ML-r2SCAN gives Cu2MgZrO4 in P2/m a predicted band gap of 2.08 eV.

ML-HSE06 + spin-orbit coupling predicts that the interface of In0.625Ga0.375As0.9375Sb0.0625 with AlAs0.625P0.375 on a (001) GaAs0.875Sb0.125 substrate (remark: this method failed a lab check) has a CBO (AlAs0.625P0.375 − In0.625Ga0.375As0.9375Sb0.0625) of 0.45 eV.